About these data: all values are estimated by a machine-learned model of the named method and are neither calculated nor measured. Some random noise has been added.

With ML-predicted r2SCAN meta-GGA, the interfacial segregation energy for the Re/SiGe(110) heterointerface hosting an extra iron atom between lattice sites (remark: an idealized interface) is -2.6 eV.
Note on substitutional bismuth on the Si site at the interface that Si(100) forms with PdSn3 (relaxed from COD 1536193) (remark: an idealized interface): interface segregation energy with ML-predicted r2SCAN meta-GGA is -1.59 eV.
[ML-predicted HSE06 hybrid DFT] The binding energy (neutral defects, energy released on pairing) for an interstitial Mo atom adjacent to an interstitial Ti atom in diamond-cubic germanium (Fd$\bar{3}$m) is 1.3 eV.
For Au(111) on C49-structured TiSi2(010) with an amount of sulfur equivalent to 0.94 ML between them (remark: this method has passed no lab check, and failed one on pairs that react), the relaxed work of separation at the ML-predicted r²SCAN+rVV10 level of theory is 0.5 J m⁻².
With exchange and correlation described by ML-predicted r²SCAN+rVV10, the impurity-modified work of separation for the interface between W(110) and MoN(10-11) containing 1.3e15 nitrogen atoms per square centimetre (remark: this method has passed no lab check, and failed one on pairs that react) is 2.8 J m⁻².
Result for the Bi2V complex in diamond-cubic Ge (Fd-3m) with the Cu_i defect attached, ML-predicted HSE06 hybrid DFT level, capture energy (drop in energy on adding one neutral interstitial to the neutral cluster): about 2.3 eV.
This section concerns the Sr_Si-V_Ge associate in zinc-blende SiGe (F-43m, #216, an ordered alloy), whose E_b for neutral defects (> 0 is attractive) in ML-predicted HSE06 hybrid DFT is 2.71 eV.
We report the ML-predicted r²SCAN+rVV10 work of adhesion (energy per area to part the interface into relaxed surfaces, leaving the impurity where the energy is lower) for an interface holding 12.8 fluorine atoms per square nanometre between Cr(110) and NaF(001) (remark: this method failed a lab check: a work of adhesion's change between two substrates) as about 0.4 J m⁻².
For aluminum on a host lattice site at the SiGe(100) face beneath a layer of TiSb (relaxed from COD 1531830) (remark: an idealized interface), the dopant segregation energy (best interface site relative to the semiconductor interior, negative if the interface is preferred) expected from ML-predicted r2SCAN meta-GGA is about -0.45 eV.
The relaxed separation energy per unit area for Al3Sc(111) on AlF3(01-12) with 7.6e14 phosphorus atoms per square centimetre between them (remark: not checked against measurements), according to ML-predicted r2SCAN meta-GGA, is 0.6 J m⁻².
With exchange and correlation described by ML-predicted r2SCAN meta-GGA, the segregation energy (negative when the best interface site is more stable than a site inside the semiconductor) for a substitutional arsenic atom placed at the MgIn-on-Si(100) interface (remark: an idealized interface) is -1.5 eV.
The relaxed film-substrate work of separation for the Ag(111)/Ti5Si3(10-10) stack with fluorine impurities at 1.2e15 cm⁻² between the layers (remark: not checked against measurements), according to ML-predicted r2SCAN meta-GGA, is 0.1 J m⁻².
The ML-predicted r2SCAN meta-GGA result for the interface segregation energy (referenced to the dopant inside the semiconductor, negative if the best interface site attracts it) of boron on a host lattice site at the boundary between Si(100) and a film of TiCu (remark: an idealized interface) is -1.27 eV.
Turning to a lanthanum vacancy defect paired with the palladium interstitial in hexagonal La₂O₃ (P3̄m1), the ML-predicted HSE06 hybrid DFT E_bind (neutral pair from neutral constituents, positive = bound) amounts to 5.73 eV.
Modelling the aluminum–phosphorus complex ($\mathrm{Al_{Ge}}$–$\mathrm{P_{O}}$) in tetragonal germanium dioxide with ML-predicted HSE06 hybrid DFT, one finds that the pair binding energy (positive = bound) for neutral pair from neutral constituents is 1.5 eV.
